ZrVSi on Si(111) by ML-r2SCAN with HSE06 band edges (remark: this method failed a lab check) => φ$_{Bn}$ 0.35 eV
TaV2 on AlN(0001) by ML-r2SCAN with HSE06 band edges (remark: this method failed a lab check) => φ$_{Bn}$ 2.91 eV
OsO2 on InAlAs2(001) by ML-r2SCAN with HSE06 band edges (remark: this method failed a lab check) => φ$_{Bn}$ 0.79 eV
film of ZrRh$_{3}$ on AlGaAs$_{2}$(110) by ML-r2SCAN with HSE06 band edges (remark: this method failed a lab check) => φ$_{Bn}$ 0.82 eV
film of Pd$_{2}$Ga on AlN(0001) by ML-r2SCAN with HSE06 band edges (remark: this method failed a lab check) => φ$_{Bn}$ 2.57 eV
film of VGe$_{2}$ on CdS(0001) by ML-r2SCAN with HSE06 band edges (remark: this method failed a lab check) => φ$_{Bn}$ 0.02 eV
film of Nb$_{3}$Ga on ZnO(000$\bar{1}$) by ML-r2SCAN with HSE06 band edges (remark: this method failed a lab check) => φ$_{Bn}$ 0.10 eV
ZrTe3 on Si(110), with segregated Sb by ML-r2SCAN with HSE06 band edges (remark: this method failed a lab check) => φ$_{Bn}$ 0.32 eV
film of Ni$_{5}$Ga$_{3}$ on 6H-SiC(0001) by ML-r2SCAN with HSE06 band edges (remark: this method failed a lab check) => φ$_{Bn}$ 1.12 eV
film of Zr$_{3}$Ir on InGaAs$_{2}$(001) by ML-r2SCAN with HSE06 band edges (remark: this method failed a lab check) => φ$_{Bn}$ -0.19 eV
RhIn on InP(001) by ML-r2SCAN with HSE06 band edges (remark: this method failed a lab check) => φ$_{Bn}$ 0.39 eV
film of V$_{3}$Si on β-Ga$_{2}$O$_{3}$(100) by ML-r2SCAN with HSE06 band edges (remark: this method failed a lab check) => φ$_{Bn}$ 0.22 eV
film of Ru$_{2}$B$_{3}$ on AlGaSb$_{2}$(110) by ML-r2SCAN with HSE06 band edges (remark: this method failed a lab check) => φ$_{Bn}$ 0.30 eV
V3Sn on Ga2AsP(110) by ML-r2SCAN with HSE06 band edges (remark: this method failed a lab check) => φ$_{Bn}$ 1.00 eV
film of PtZn on BeTe(110) by ML-r2SCAN with HSE06 band edges (remark: this method failed a lab check) => φ$_{Bn}$ 1.76 eV
film of TiZn$_{2}$ on AlGaN$_{2}$(10$\bar{1}$0) by ML-r2SCAN with HSE06 band edges (remark: this method failed a lab check) => φ$_{Bn}$ 1.40 eV
LaIr2 on SiGe(110) by ML-r2SCAN with HSE06 band edges (remark: this method failed a lab check) => φ$_{Bn}$ 0.70 eV
V3Pd on AlN(0001) by ML-r2SCAN with HSE06 band edges (remark: this method failed a lab check) => φ$_{Bn}$ 2.59 eV
Zr3Si2 on β-Ga2O3(100) by ML-r2SCAN with HSE06 band edges (remark: this method failed a lab check) => φ$_{Bn}$ 0.13 eV
film of YCu$_{2}$ on Ga$_{2}$AsP(110) by ML-r2SCAN with HSE06 band edges (remark: this method failed a lab check) => φ$_{Bn}$ 0.94 eV
film of RhO$_{2}$ on α-Ga$_{2}$O$_{3}$(0001) by ML-r2SCAN with HSE06 band edges (remark: this method failed a lab check) => φ$_{Bn}$ 2.85 eV
film of Hf$_{3}$Rh$_{5}$ on 6H-SiC(0001) by ML-r2SCAN with HSE06 band edges (remark: this method failed a lab check) => φ$_{Bn}$ 1.18 eV
film of Nb$_{3}$Ga on GaN(10$\bar{1}$0) by ML-r2SCAN with HSE06 band edges (remark: this method failed a lab check) => φ$_{Bn}$ 0.88 eV
film of Pd$_{2}$As on SiGe(100) by ML-r2SCAN with HSE06 band edges (remark: this method failed a lab check) => φ$_{Bn}$ 0.77 eV